Estimates for ideal, clean interfaces

surrogate r2SCAN+rVV10 gives I4/mcm Hf2Ge(101) on P4/mmm MnIr(112) an ideal work of separation of 4 J m-2.